Estimates, from a fitted model

Reminder to self: ML-estimated high-frequency dielectric constant of BaH2Br2O = 3.10.
Reminder to self: ML-estimated high-frequency dielectric constant of La2F5 = 3.07.